Machine-learning estimates (not simulated directly):

formula	symmetry	system	method	remark	result
Sc2Pd3S6	Im-3m	-	ML-HSEsol	without LO-TO splitting	highest zone-center phonon 394 cm⁻¹
C17H10BrNO4	P21	-	ML-r²SCAN+rVV10	-	hole mass 8.4 m_e
junction between Zn0.4375Cd0.5625Se and Cd0.3125Mg0.6875S, (001) orientation, at the in-plane lattice constant of Zn0.5Cd0.5Se	-	-	ML-HSE06 + spin-orbit coupling	this method failed a lab check	hole barrier from the first layer into the second 1.03 eV
Al2ScN3	Pmn21	Al_N center	ML-r²SCAN with HSE06 band edges	further charges may be stable	transition level above valence band (+1/0) 2.90 eV